Values estimated by a neural network for real and hypothetical materials (not simulated directly):

ML-r2SCAN+rVV10 predicts that C3H4P4K2O7 (P-1) has a density of 2.25 g/cm3.